Q: What does ML-r2SCAN give for VPd₃ (#123)?
A: The plasma frequency is 4.04 eV.

Q: What does ML-r²SCAN+rVV10 give for MnZr₄Te₈ (#12)?
A: The plasma frequency is 2.11 eV.

Q: What does ML-r2SCAN give for YZr₄Sc₃AlPt₃ (#187)?
A: The plasma frequency is 2.38 eV.

Task: estimate the ML-r2SCAN result for Ca5Ni4Ag (P4/mmm).
Answer: plasma frequency 3.91 eV